formula  space group  functional  static dielectric constant κ
MgZn₂S₃  Fdd2  ML-r2SCANh  7.5
Mo₃SeBr₇  P3m1  ML-r2SCAN and r2SCAN+rVV10  6.15
SrAg₂S₂  I4₁/amd  ML-r2SCAN and r2SCAN+rVV10  12.1
ordered Zn₀.₂₅Cd₀.₇₅Se  P4̄3m  ML-r2SCAN and r2SCAN+rVV10  9.9
Cd₂Fe₃RhO₈  R3̄m  ML-r2SCAN+U and HSE06  13.5
NNa₄Ta(CO₃)(ONa)₂  Pnma  ML-r2SCAN and r2SCAN+rVV10  6.7
α-Bi₂Mo₃O₁₂  -  ML-r²SCAN  27.4
CuCrS2  P63mc  ML-r2SCAN and r2SCAN+rVV10  14.8
WMoTeSe₃  P3m1  ML-r2SCAN and r2SCAN+rVV10  13.7
Ca₄Zn₃Mo₂O₁₃  P1̄  ML-r²SCAN  29.3
CsTlZrF₆  P312  ML-r2SCANh  8.5
BaCuScTe₂Se  Cmcm  ML-r2SCAN and r2SCAN+rVV10  18.7
Sr2Y2TmV2N7  P212121  ML-r²SCAN  23.1
MnFeSiO₄  Pnma  ML-r2SCAN+U, with HSE06's ε∞  9.8
MnSiTiO₆  P4₂nm  ML-r2SCAN+U and HSE06  23.5
CaMg₂Sn₃O₉  P1  ML-r²SCAN  12.0
PbCoPaO₅  C2/c  ML-r2SCAN+U and PBEsol+U  34.9
ordered W₀.₈₇₅Mo₀.₁₂₅S₂  P6̄m2  ML-r2SCAN and r2SCAN+rVV10  10.4
AlPtF₇  P2₁  ML-r2SCAN0  4.80
CaO3  Imm2  ML-r2SCAN and HSE06  8.3
Sr₂DyCu₂GaO₇  Ima2  ML-r2SCANh  13.6
ordered In₀.₂₅Al₀.₇₅P  P4̄3m  ML-r²SCAN  10.3
CoAuF6  P-1  ML-r2SCAN+U+rVV10 and HSE06  5.74
RbBa₄TlH₂O₆  P1  ML-r2SCAN+U and HSE06  17.1
Zn₂SnO₄  P2₁/m  ML-HSE  11.6
K₂HMnO₄  Fddd  ML-r2SCAN+U and HSE06  6.9
Ga₂Te₃  Pnma  ML-r2SCAN and r2SCAN+rVV10  12.2
Si3GeS8  P-42m  ML-HSE  6.7
Ni₂GePb₃O₁₀  C2/c  ML-r2SCAN+U and HSE06  16.5
Rb₃HfU₃Cl₁₂O₅  C2/m  ML-r²SCAN  8.7
AcHfNbO6  Pna21  ML-PBE0  30.0
Ba₂P₂Se₆  R3̄  ML-r²SCAN  10.6